Machine-learning estimates, not calculations

{"formula": "zinc-blende SiGe", "sg": "F-43m, #216", "case": "complex formed by a sulfur-for-silicon substitution and a vanadium interstitial, alloy in an ordered configuration", "xc": "ML-HSE06", "remark": "shallow levels aren't counted", "transition level below conduction band (+1/0) [eV]": 0.27}
{"formula": "NiSi2", "sg": "Fm-3m", "case": "Cu on Si moving with a neighbouring V_Si, fluorite-type", "xc": "surrogate r2SCAN", "diffusion barrier [eV]": 1.71}
{"formula": "monoclinic HfO2", "sg": "P21/c", "case": "As on Hf's site next to interstitial Ni", "xc": "surrogate HSE06", "binding energy with the Fermi level at the conduction band's bottom [eV]": 0.98}
{"formula": "3C-SiC", "case": "substitutional O on the C site and Zr occupying one C site on neighbouring sites", "xc": "surrogate HSE06", "binding energy, neutral complex from neutral partners [eV]": 1.6}
{"formula": "bulk 2H-WS2", "case": "Be_i interstitial beside an As atom occupying a S site", "xc": "surrogate HSE06", "remark": "shallow levels aren't counted", "thermodynamic +1/-1 level above the valence band [eV]": 1.49}
{"formula": "bixbyite In2O3", "case": "S on O's site next to Sc on In's site", "xc": "ML-predicted HSE06", "fixed-charge binding energy (q = +2) [eV]": 0.31}
{"formula": "YF3", "sg": "Pnma", "case": "migration of interstitial Cu, orthorhombic, charge +1", "xc": "ML-r2SCAN", "hopping barrier for long-range diffusion [eV]": 1.09}
{"formula": "quartz-type GeO2", "case": "Fe_Ge-N_O pair", "xc": "ML-predicted HSE06", "remark": "shallow levels aren't counted", "ε(+2/+1) − E_V [eV]": 1.11}
{"formula": "wurtzite GaN", "case": "Ti_Ga substitutional defect with the B-on-Ga substitution as its nearest neighbour", "xc": "estimated HSE06", "binding energy with the Fermi level at the conduction band's bottom [eV]": 0.15}
{"formula": "SnO2", "sg": "P42/mnm", "case": "+3 state of interstitial Br, rutile", "xc": "estimated HSE06", "hopping barrier for long-range diffusion [eV]": 1.28}
{"formula": "HfZrO4", "sg": "Pc", "case": "1NN complex of one La atom in place of a host Zr atom with a vacancy left by a missing Hf atom, an ordered alloy", "xc": "ML-HSE06", "remark": "shallow levels aren't counted", "transition level above valence band (-1/-2) [eV]": 1.89}
{"formula": "tetragonal SrTiO3", "sg": "I4/mcm", "case": "Re occupying one Ti site next to one Nb atom in place of a host Ti atom", "xc": "ML-estimated HSE06", "remark": "shallow levels aren't counted", "energy of the +1/0 transition above the valence band top [eV]": 3.33}